Predictions of a model fitted to DFT (not calculations)

Compound; Space group; System; Functional; Work function [eV]
(301̄) Dy₂HfO surface; C2/c, no. 15; -; ML-r²SCAN; 3.24
(110) Zn₄RuZr surface; P4mm, no. 99; -; ML-r²SCAN; 4.32
(103) Sc₅Sb₄Ga surface; Immm, no. 71; -; ML-r2SCAN+rVV10; 4.15
(101̄0) PdMn₂Te₆ surface; P3̄1m, no. 162; -; ML-r2SCAN+rVV10; 4.99
(100) CuSi₈ surface; P1, no. 1; -; ML-r²SCAN; 4.78
(100) CrNb₃ surface; P4/nmm, no. 129; -; ML-r²SCAN; 3.71
(210) RhNb₆Ti₃Ba₂ surface; P4/mmm, no. 123; -; ML-r²SCAN; 2.97
(111) Ni₂MnV surface; P4/mmm, no. 123; -; ML-r²SCAN; 4.86
LiTiS₂ (lithium titanium disulfide); P3̄m1, no. 164; (011̄3) surface; ML-r²SCAN; 3.84
(011) Sn₂AlCu surface; C2, no. 5; -; ML-r²SCAN; 4.33
(013) ScCaC surface; Pmmn, no. 59; -; ML-r2SCAN+rVV10; 2.93
(100) Rh₂Fe₆Nb₁₁Mg₃ surface; P4/mmm, no. 123; -; ML-r²SCAN; 3.98